A fitted model's guesses for real and hypothetical materials.

[ML-r²SCAN+U] Li₅Ni₃Ti₂O₁₀ in P-1: effective mass of holes = 3.2 mₑ
[ML-r²SCAN with HSE06 band edges] cadmium diphosphide (CdP₂) in Pna2₁, Si incorporated on the P sublattice (remark: further charges may be stable): transition level ε(0/−1) measured from the VBM = 0.67 eV
[ML-r²SCAN with HSE06 band edges] BeGeAsP in I212121, P vacancy (remark: further charges may be stable): transition level ε(+1/0) measured from the VBM = 0.43 eV
[ML-r²SCAN] amorphous aluminum strontium tantalum oxide (Sr/(Al+Sr+Ta) = 0.1, Ta/(Al+Sr+Ta) = 0.07) (remark: a learned potential made the glass): form. energy = -3.14 eV per atom